Formula  Symmetry  System  Theory  Remark  Ionization potential [eV]
rhombohedral La3AgO5 (0001) surface  R3m  from the bulk band edges  ML-r²SCAN+U  -  4.55
monoclinic Mn2CrNbO6 (302) surface  P21/c  from the bulk band edges  ML-HSE  -  6.45
monoclinic Fe(SeCl3)F (10-1) surface  P21/c  from the bulk band edges  ML-r²SCAN+U  -  6.82
monoclinic LaMgO4 (011) surface  P21/c  from the bulk band edges  ML-r²SCAN+U  -  5.49
rhombohedral GdGaF6 (10-14) surface  R-3  from the bulk band edges  ML-r²SCAN+U  -  10.66
Zn4Se3  Pnnm  (100) surface, from the bulk band edges  ML-HSE  -  5.46
triclinic BaAg2ZnV2O8 (-111) surface  P-1  from the bulk band edges  ML-r²SCAN  -  6.43
K6Li3AlSb4  P63/mmc  (0001) surface, from the bulk band edges  ML-HSE  -  2.49
monoclinic SnGe2O6 (10-1) surface  C2/m  from the bulk band edges  ML-r²SCAN  -  8.30
SeO2  Pmc21  (130) surface, from the bulk band edges  ML-r²SCAN+rVV10  -  7.84
triclinic BaBiSe2F (012) surface  P-1  from the bulk band edges  ML-HSE  -  5.47
LaYZr2O7  Imma  (103) surface, from the bulk band edges  ML-HSE  -  6.45
orthorhombic Cs2MnSnS4 (010) surface  Fddd  from the bulk band edges  ML-r²SCAN+rVV10  -  5.07
triclinic Ca4ZrN4 (101) surface  P-1  from the bulk band edges  ML-r²SCAN  -  2.48
cubic GeI2Br2 (110) surface  F-43m  from the bulk band edges  ML-r²SCAN+rVV10  -  6.66
orthorhombic Sr3AlSb3 (001) surface  Pnma  from the bulk band edges  ML-r²SCAN+rVV10  -  2.87
Mg5CoO6  I4/mmm  (301) surface, from the bulk band edges  ML-HSE  -  5.27
tetragonal NaPrTe4 (100) surface  P4/nbm  from the bulk band edges  ML-r²SCAN+rVV10  4f levels left out  4.55
tetragonal In2GeSe (110) surface  I-42d  from the bulk band edges  ML-r²SCAN  -  5.00
orthorhombic CaMnS2 (100) surface  Cmcm  from the bulk band edges  ML-HSE  -  5.71
trigonal BaMnCrO6 (0001) surface  P312  from the bulk band edges  ML-r²SCAN+U  -  3.37
triclinic LiW2O4IBr4 (010) surface  P-1  from the bulk band edges  ML-HSE  -  6.66
MnInO(AsO4)  Pccn  (010) surface, from the bulk band edges  ML-HSE  -  7.08
orthorhombic Al2Li(CO3)(HCO3)·2H2O (010) surface  Pnma  from the bulk band edges  ML-HSE  -  7.93